Estimated by a model fitted to DFT

When TlSbTe2(11-20) (R-3m) on OsP2(001) (Pnnm) is calculated with ML-estimated r2SCAN+rVV10, the work of separation is 1.12 J m⁻².
When Sr3P2O8(0001) (R-3m) on SnTe(111) (Fm-3m) is calculated with ML-estimated r2SCAN+rVV10, the work of separation is 0.27 J m⁻².
When Mo(100) (Im-3m) on HfO2(100) (Pca21) is calculated with ML-estimated r2SCAN+rVV10 (remark: this method failed a lab check: work of separation), the work of separation is 2.34 J m⁻².
When Cu(100) (Fm-3m) on AgI(110) (F-43m) is calculated with ML-estimated r2SCAN+rVV10 (remark: this method failed a lab check: work of separation), the work of separation is 1.14 J m⁻².
When BaNbO3(100) (Pm-3m) on Sr3SnO(100) (Pm-3m) is calculated with ML-estimated r2SCAN+rVV10, the work of separation is 1.3 J m⁻².
We ran ML-estimated r2SCAN+rVV10 on Pd(110) (Fm-3m) on Zr5Ge3(10-10) (P63/mcm) and found that its work of separation is 4.86 J m⁻².
We ran ML-estimated r2SCAN+rVV10 on Im-3m Nb(110) on I41/amd Mo2N(101) and found that its work of separation is 4.73 J m⁻².
When ScAl3(111) (Pm-3m) on V2GaC(0001) (P63/mmc) is calculated with ML-estimated r2SCAN+rVV10, the work of separation is 4.5 J m⁻².